Approximate values from a learned model for possibly hypothetical materials

According to ML-r2SCAN+U and HSE06, AlY₂GeO₆ in P2₁/c has a static permittivity of 18.7.
According to ML-r2SCAN and r2SCAN+rVV10, potassium hexachlorotellurate (K₂TeCl₆) in Fm3̄m has a static permittivity of 8.5.
At the ML-r2SCAN+U, with HSE06's ε∞ level, NaLa2IrO6 in P21/c shows a static permittivity of 19.4.
At the ML-r2SCAN+U and HSE06 level, RhCrMgO₄ in Imma shows a static permittivity of 8.7.